Estimates for ideal, clean interfaces

NbAs(001) (I4_1md)/ScNi2(111) (Fd-3m) by ML-estimated r²SCAN+rVV10 -> work of separation 4.3 J/m²